Rough figures, taken from calculations and perturbed at random.

Modelling Al- or In-site Ga at the In0.5Al0.5As-on-InP(001) interface (sheet concentration of 1.43×10¹⁴ atoms/cm²) with approximate HSE06, one finds that the bulk-to-interface segregation energy ΔE_seg (In0.5Al0.5As bulk reference) is about -0.1 eV.
For Pm-3m KMgF3(110) covered by P6_3/mmc YSF(10-10), the conduction band offset Ec(YSF) − Ec(KMgF3) expected from approximate r²SCAN+rVV10 with HSE06 band edges is -1.2 eV.
Q: What is the approximate r²SCAN energy of segregation from the silicon interior to the interface for Cl as an interstitial at the interface of Si0.5Ge0.5 on Si(111) (1.95×10¹⁴ per cm²) (remark: the alloy is an ordered stand-in)? A: -0.23 eV.
The approximate r²SCAN number for the Em in the (0 0 1) plane of Ti migration by the interstitial mechanism in BN (P63/mmc, hexagonal, charge +2, unpaired electrons: 2) is 1.6 eV.
Approximate r²SCAN predicts the three-dimensional diffusion barrier (upper limit) for the Co–vacancy pair moving on the Ni sublattice in orthorhombic nickel monosilicide (Pnma) to be about 2.52 eV.
Within approximate HSE06, the binding energy of the complex for Al_{Zr}¹⁻ + C_{O}²⁻ → (Al_{Zr}-C_{O})³⁻ (isolated defects minus complex) for Al on Zr's site next to C on O's site in monoclinic ZrO2 (P21/c) comes to -0.24 eV.
According to approximate r²SCAN+rVV10, the rigid work of separation for the 1L-ZrS2/Zn(0001) interface equals 0.9 J/m².
Next is a ZrSeS/HfS3 van der Waals heterostructure (remark: this method failed a lab check: barrier for holes), where approximate r²SCAN+rVV10 with HSE06 band edges puts the valence band offset Ev(HfS3) − Ev(ZrSeS) at about -0.28 eV.
The short answer is that the approximate HSE06 (1+/0) charge transition level below the CBM for La_{Hf}–Lu_{Hf} in m-hafnium oxide (remark: the host may rearrange around La_Hf–Lu_Hf(+1); the host may rearrange around La_Hf–Lu_Hf(0)) is 5.5 eV.
Turning to C2/c BiVO4(010) covered by I4/mmm Ba4As2O(001), the approximate r²SCAN+rVV10 with HSE06 band edges conduction band offset Ec(Ba4As2O) − Ec(BiVO4) amounts to 0.38 eV.
Modelling Br as an interstitial at the interface of Si on Si0.75Ge0.25(001) (1.66×10¹⁴ per cm²) (remark: the alloy is an ordered stand-in) with approximate HSE06, one finds that the energy of segregation from the silicon interior to the interface is -0.1 eV.
The entry for As- or P-site Te at the In0.5Ga0.5As-on-InP(001) interface (sheet concentration of 1.43×10¹⁴ atoms/cm²) records the approximate HSE06 energy change on moving the impurity from the interior of InP to the interior of In0.5Ga0.5As as -0.20 eV.
